Estimates, from a fitted model

Table. ML-estimated Young's modulus E [GPa].
ZrFe₀.₃₄Co₁.₆₆ is 182
Ti3Al1.08Pb0.02C1.8 (P63/mmc) is 288
Rb₃VTe₁₂O₄₀ is 111
Fe₂PdC is 165
europium monosilicide is 90
Ti0.36Ta0.4085Cr0.0215V0.21C (Fm-3m) is 494
CNZr2 is 424
TiC2 is 328
LaNi₄.₉₁Al₀.₀₉ (#191) is 162
TePd₂ is 75
Ba0.92Se4Sb7.1Si4.9 is 39.4
Zr0.5Ti0.5B2 (P6/mmm) is 548
V₃P₀.₁Si₀.₉ is 221
NiSbSeO is 73
GaBMo is 325
Li₂Al₀.₁₂Ge₀.₈₈Se₃ is 34.3